LaRh6Sn3Sb (lanthanum rhodium tin antimonide) (No. 187)
functional: ML-r²SCAN
estimated E_g^SOC: 0.00 eV

Ag3Sb (silver antimonide) (No. 139)
functional: ML-r²SCAN
estimated E_g^SOC: 0.00 eV

O3Rb2Se2 (No. 166)
functional: ML-HSE06
estimated E_g^SOC: 3.98 eV

K4CuAgBi2 intermetallic (No. 12)
functional: ML-r2SCAN+rVV10
estimated E_g^SOC: 1.03 eV